Surrogate-model predictions

formula, method, remark, work of separation [J/m²]
cubic HoTl(111) grown on orthorhombic TiGe₂(010), estimated r2SCAN+rVV10, -, 2.61
B2 PrMg(110) grown on rhombohedral Cs₂O(101̄4), estimated r2SCAN+rVV10, this method failed a lab check: work of separation, 0.74
interface between Rh(001) and NaCl(110), estimated r2SCAN+rVV10, this method failed a lab check: a work of adhesion's change between two substrates, 0.78
tetragonal Sr₄As₂O(001) grown on rhombohedral La₄Ti₃O₁₂(101̄4), estimated r2SCAN+rVV10, -, 1.05
monazite NdPO₄(001) grown on cubic HfO₂(111), estimated r2SCAN+rVV10, -, 1.31
Ru(0001) on TiSi2(010) (C49 structure), estimated r2SCAN+rVV10, "this method has passed no lab check, and failed one on pairs that react", 4.76
hexagonal Be(0001) grown on tetragonal Ta₂Ni(110), estimated r2SCAN+rVV10, -, 4.4
P63/mmc WSe2(0001) on P63/mmc LaSeF(10-12), estimated r2SCAN+rVV10, -, 0.39
interface between Ti(0001) and Mo₂B(101), estimated r2SCAN+rVV10, "this method has passed no lab check, and failed one on pairs that react", 5.17
interface between Ir(111) and WSi₂(101), estimated r2SCAN+rVV10, "this method has passed no lab check, and failed one on pairs that react", 4.45
tetragonal Nb₃Si₂(100) grown on monoclinic Bi₂O₃(010), estimated r2SCAN+rVV10, this method failed a lab check: work of separation, 1.59
rhombohedral Ni₃C(101̄4) grown on cubic ZrMo₂(110), estimated r2SCAN+rVV10, -, 4.96